LiCr(TeO$_{3}$)$_{2}$ (P3, #143) by ML-HSE06, on the structure from r2SCAN+U => clamped-ion dielectric permittivity ε(∞) 3.9
Dy3AlO6 (Cmc21) by ML-r2SCAN0 => clamped-ion dielectric permittivity ε(∞) 3.4
BaZnOSe (C2/c, #15) by ML-HSE06 => clamped-ion dielectric permittivity ε(∞) 4.6
Ge$_{2}$WO$_{7}$ (C2/m, #12) by ML-r2SCAN+U => clamped-ion dielectric permittivity ε(∞) 4.4
Gd2N2C (P-3m1) by ML-r²SCAN => clamped-ion dielectric permittivity ε(∞) 8
CoGeO$_{2}$ (P1, #1) by ML-r2SCAN+U and HSE06 => clamped-ion dielectric permittivity ε(∞) 5.1
NaMgScWN$_{4}$ (Pc, #7) by ML-r²SCAN => ε$_{elec}$ from r2SCAN 5.2
Na2ZrS3 (C2/m) by ML-r²SCAN => ε$_{elec}$ from r2SCAN 5.5
hafnium tin oxide HfSnO$_{4}$ (Cmmm, #65) by ML-HSE06 => clamped-ion dielectric permittivity ε(∞) 4.0
Sr$_{7}$Y$_{2}$TiGa$_{4}$O$_{18}$ (P2$_{1}$, #4) by ML-r²SCAN => clamped-ion dielectric permittivity ε(∞) 3.6
GeSeO3 (R3m) by ML-HSE06, on the structure from r2SCAN+rVV10 => high-frequency dielectric constant (HSE06) 3.4
calcium zirconium oxide Ca$_{3}$Zr$_{2}$O$_{7}$ (Fmm2, #42) by ML-r²SCAN => clamped-ion dielectric permittivity ε(∞) 3.9